# Approximate values from a learned model for materials that may not exist (not simulated directly)

GeSiSb2 (space group Cm)
functional: ML-r2SCAN meta-GGA
electronic permittivity: 11.0

magnesium palladium fluoride (MgPdF6) (space group R-3)
functional: ML-HSE06 hybrid DFT
electronic permittivity: 2.65

Rh(001) on an Al-terminated LiAlO2(101) (γ-LiAlO2 type) substrate
functional: ML-r2SCAN+rVV10
remark: this method failed a lab check
work of separation: 1.82 J/m²

H-terminated diamond(110) with a PtSi overlayer
functional: ML-r2SCAN with HSE06 band edges
remark: this method failed a lab check
electron barrier: 4.91 eV

AgCuAl2S4 (space group I-4), N on S's site, in the growth that favours it most
functional: ML-r2SCAN+rVV10 with HSE06 band edges
remark: further charges may be stable
formation energy with Fermi level in mid gap: 1.73 eV

orthorhombic TiSi(210)/double perovskite Ca3WO6(001) Schottky contact
functional: ML-r2SCAN+rVV10 with HSE06 band edges
remark: this method failed a lab check
electron barrier: 0.69 eV

CdSb2PbF14 (space group P-1)
functional: ML-r2SCAN+rVV10
electron effective mass: 0.94 m_e

amorphous As50Se50
functional: ML-r2SCAN+D3
remark: a learned potential made the glass
formation energy: 0.00 eV/atom

amorphous Se84Y12Al4 oxynitride with 9% N
functional: ML-r2SCAN meta-GGA
remark: a learned potential made the glass
estimated gap with tail states: 2.85 eV

Rb3KZn2Pb2 (space group Pm)
functional: ML-r2SCAN meta-GGA
formation energy: -0.21 eV/atom

GaN(0001) with a RhPb2 overlayer
functional: ML-r2SCAN with HSE06 band edges
remark: this method failed a lab check
electron barrier: 0.63 eV

GaN(000-1) with a ScNiGa2 overlayer
functional: ML-r2SCAN with HSE06 band edges
remark: this method failed a lab check
electron barrier: 0.74 eV

beryllium titanium oxide (Be3Ti2O7) (space group Cmc2_1)
functional: ML-r2SCAN+rVV10
formation energy: -3.11 eV/atom

La2Rh4Ge3P (space group P-4m2)
functional: ML-r2SCAN meta-GGA
shear modulus: 56 GPa

sodium manganese protactinium sulfide (NaMnPaS4) (space group Imma)
functional: ML-HSE06+D3
estimated band gap: 2.24 eV

amorphous Ge39Sb6Te38Se17
functional: ML-r2SCAN+rVV10
remark: a learned potential made the glass
density: 5.31 g/cm³